However they are worded, all statements below give machine-learned estimates of the named method's results, not calculations or measurements. Some random noise has been added.

With exchange and correlation described by ML-predicted HSE06, the binding energy of the complex (positive means attraction) for neutral pair from neutral constituents for a S–Ta defect pair (S<sub>N</sub>–Ta<sub>i</sub>) in β-silicon nitride (P6<sub>3</sub>/m, hexagonal) is -0.07 eV.
For the binding energy (positive if they attract) (between neutral defects) of Si on Ga's site next to interstitial N in CuAu-I ordered InGaAs2 (P-4m2, an ordered alloy), ML-predicted HSE06 yields about 1.59 eV.
Our ML-predicted HSE06 estimate of the pairing energy (energy cost of separating the pair) for neutral defects for the (Hf_La–Co_i) defect complex in rhombohedral LaAlO3 is about 1.97 eV.
Evaluating the binding energy (positive if they attract) (between neutral defects) for the Ti-Bi pair (Tiᵢ–Bi_O) in ordered Hf₀.₅Zr₀.₅O₂ (Pc, ordered alloy phase) with ML-predicted HSE06 gives about 2.5 eV.
In the case of the (Co_Zr + Sc_i) complex in baddeleyite (ZrO2), the binding energy E_b (neutral defects, positive if bound) from ML-predicted HSE06 is 6.5 eV.
Next is the Mg–Hf complex (Mg(B)–Hf(i)) in h-boron nitride (P6_3/mmc, no. 194), where ML-predicted HSE06 puts the binding energy (positive if they attract) (between neutral defects) at 6.34 eV.
Based on ML-predicted HSE06, the complex binding energy (isolated defects minus complex) for neutral defects for a sodium–sodium defect pair (Na_Zn–Na_i) in B4 zinc oxide is estimated at 3.5 eV.
For F on Te's site next to Na on Cd's site in zinc-blende CdTe (F-43m), the pair binding energy (positive if bound) for neutral defects at the ML-predicted HSE06 level of theory is 2.2 eV.
Method: ML-predicted HSE06; property: Eb (isolated defects minus complex) for neutral defects; structure: a Pt–vacancy defect pair (Ptᵢ–V_{O}) in anatase (TiO₂); value: about 2.38 eV.
Entry for the Sr_In-Be_In associate in cubic In₂O₃: ML-predicted HSE06 E_b (neutral pair from neutral constituents, energy cost of separating the pair) = 0.3 eV.
Going by ML-predicted HSE06, the E_bind for neutral defects (positive if bound) for a C dopant on a Ca site adjacent to Ru in an interstitial position in CaF2 (Fm-3m) should be 5.6 eV.
